We used a machine-learned model to estimate what the named method would give for every value below; these are not calculations or measurements. Some random noise has been added.

Surrogate HSE06 | one N atom in place of a host O atom directly beside the Hf_i defect in litharge-type SnO (remark: all defects neutral) | pair binding energy | 0.6 eV
For the 1NN complex of one Na atom in an interstitial position with a single C vacancy in 4H-SiC, the surrogate HSE06 neutral binding energy (referenced to the two isolated neutral defects, positive if pairing is favoured) is about 2.90 eV.
Within the surrogate HSE06 approximation, the pair stabilization energy (energy saved by combining two neutral defects into a neutral complex) for the Cl_Se substitutional defect directly beside the Cl adatom in monolayer MoSe2 takes the value 1.5 eV.
If you need the pair binding energy (energy of the isolated neutral defects minus that of the neutral pair) for the nearest-neighbour pair of a single Ag adatom and the N adatom in monolayer MoTe2, surrogate HSE06 gives 2.2 eV.
In surrogate HSE06, the binding energy (drop in energy from two distant neutral defects to one neutral pair) associated with a pair of adjacent defects in 4H-SiC comprising one Pt atom in place of a host Si atom and Zr at an interstitial site is about 4.9 eV.
In the case of the first-neighbour pair formed by Bi on the O sublattice and the Nb interstitial in TiO2 (P42/mnm), the neutral binding energy (referenced to the two isolated neutral defects, positive if pairing is favoured) from surrogate HSE06 is about 0.19 eV.
Modelling a single Zn vacancy directly beside vanadium at a site normally held by Ga in InGaZnO4 (P2/m) with surrogate HSE06, one finds that the binding energy (separated minus paired, all defects neutral) is about 4.1 eV.
In the surrogate HSE06 description of a single As atom replacing Se with one P atom in place of a host Se atom as its nearest neighbour in ZnSe, the binding energy (energy released when two neutral defects form a neutral pair) is about 0.6 eV.
Based on surrogate HSE06, the neutral complex binding energy for diamond containing substitutional Si on the C site and an interstitial Mo atom as nearest neighbours is estimated at -0.17 eV.
